# Output of a DFT surrogate

[ML-r2SCAN+rVV10 with HSE06 band edges] P42/mnm IrO2(100) on I-42m Cu2CdGeSe4(001) (remark: this method failed a lab check): electron injection barrier = 0.3 eV
[ML-r2SCAN+rVV10 with HSE06 band edges] Na2Te(110) covered by ZrTe5(010) (remark: this method failed a lab check): electron injection barrier = 1.8 eV
[ML-r2SCAN+rVV10 with HSE06 band edges] LaRhO3(110) covered by Ti5Si3(0001) (remark: this method failed a lab check): electron injection barrier = 0.6 eV
[ML-r2SCAN+rVV10 with HSE06 band edges] P63/mmc Re(0001) on Pnna BiTaO4(010) (remark: this method failed a lab check): electron injection barrier = 1.5 eV
[ML-r2SCAN+rVV10 with HSE06 band edges] Fm-3m La(100) on R3m KNO3(11-20) (remark: this method failed a lab check): electron injection barrier = 0.9 eV
[ML-r2SCAN+rVV10 with HSE06 band edges] Al4C3(0001) covered by Ag(111) (remark: this method failed a lab check): electron injection barrier = 0.8 eV
[ML-r2SCAN+rVV10 with HSE06 band edges] Bi2Se3O10(110) covered by SrPd2(111) (remark: this method failed a lab check): electron injection barrier = 0.9 eV
[ML-r2SCAN+rVV10 with HSE06 band edges] SrS(100) covered by TiAlN2(001) [rock salt (100)] (remark: this method failed a lab check): electron injection barrier = 0.1 eV
[ML-r2SCAN+rVV10 with HSE06 band edges] LaP(100) covered by LaTe(100) (remark: this method failed a lab check): electron injection barrier = -0.5 eV
[ML-r2SCAN+rVV10 with HSE06 band edges] InGaAs2(100) [zincblende (110)] covered by Cu2SnTe3(010) (remark: this method failed a lab check): electron injection barrier = 0.2 eV
[ML-r2SCAN+rVV10 with HSE06 band edges] LaOS(110) covered by PtSe2(0001) (remark: this method failed a lab check): electron injection barrier = 2.4 eV
[ML-r2SCAN+rVV10 with HSE06 band edges] PbZrO3(100) covered by hexagonal La(0001) (remark: this method failed a lab check): electron injection barrier = 1.0 eV